Compound & Space group & Theory & Result \\
\hline
PbTlPt(1 1 0) surface & F4̄3m, #216 & ML-r2SCAN+rVV10 & γ_surf 0.75 J m⁻² \\
SnIr₂Ta₂Ge & Pm, #6 & ML-HSE & predicted band gap 1.51 eV \\
NiNaAsO₄ & Pnma, #62 & ML-HSE & high-frequency dielectric constant 3.08 \\
TiZr₃Ca₄O₁₂ & I4mm, #107 & ML-HSE & predicted band gap 4.64 eV \\